Crystal, Symmetry, Method, Hole mass [m_e]
Cs3Ga12H12I, R-3m, ML-r2SCAN meta-GGA, 1.03